Machine-learning estimates for real and hypothetical materials (not first-principles results)

ML-r2SCAN meta-GGA predicts that thallium in copper at 700 K has a grain boundary segregation free energy of -0.73 eV. ML-r²SCAN with HSE06 band edges predicts that a Cl_O center in Ce2Ac2O7 (cerium actinium oxide) (space group Fd-3m) (remark: further charges may be stable) has a (+/0) charge transition level above the VBM of 2.88 eV. ML-r²SCAN+rVV10 with HSE06 band edges gives Pbcm PbO(100) on R-3m CaCN2(11-20), fit 2 a valence band lineup (PbO measured from CaCN2) of -0.44 eV. ML-r²SCAN+rVV10 gives 31.2La2O3-58.2SiO2-10.6P2O5 glass (mol%) (remark: a learned potential made the glass) a formation energy of -3.30 eV/atom. ML-r²SCAN+rVV10 gives In10H9BrN4O (space group P-1) an electron effective mass m* of 0.51 mₑ. ML-r²SCAN+D3 gives Ge21Si14Te65 glass (remark: a learned potential made the glass) a formation energy of 0.05 eV/atom. ML-r2SCAN meta-GGA gives ErRh3Si2 (erbium rhodium silicide) (space group P6/mmm) (remark: 4f levels left out) a predicted band gap of 0.00 eV. ML-r2SCAN meta-GGA gives a (0001) slab of InS (indium sulfide) (space group R3m) a surface formation energy of 0.05 J/m^2.